{"formula": "Sb(N3)3", "sg": "R-3", "xc": "ML-r²SCAN+rVV10 shifted to the HSE06 gap", "refractive index at 589 nm": 2.18}
{"formula": "Cs3In3HgPdCl8F6", "sg": "P-1", "xc": "ML-r²SCAN+rVV10 shifted to the HSE06 gap", "refractive index at 589 nm": 1.77}
{"formula": "Os₂InNa₃Cs₂Cl₁₈", "sg": "P3m1", "xc": "ML-r²SCAN+rVV10 shifted to the HSE06 gap", "refractive index at 589 nm": 2.13}
{"formula": "KCs₅H₆", "sg": "C2/m", "xc": "ML-r²SCAN+rVV10 shifted to the HSE06 gap", "refractive index at 589 nm": 1.76}
{"formula": "Cs₂TeO₂F₄", "sg": "I4̄3m", "xc": "ML-r²SCAN shifted to the HSE06 gap", "refractive index at 589 nm": 1.55}
{"formula": "K₂Cs₄SbN", "sg": "P6̄m2", "xc": "ML-r²SCAN+rVV10 shifted to the HSE06 gap", "refractive index at 589 nm": 2.43}
{"formula": "C20H16Cl2N4O8Pt", "sg": "P-1", "xc": "ML-r²SCAN+rVV10 shifted to the HSE06 gap", "refractive index at 589 nm": 1.93}
{"formula": "Bi₂S₃", "sg": "R3̄m", "xc": "ML-r²SCAN+rVV10 shifted to the HSE06 gap", "refractive index at 589 nm": 4.40}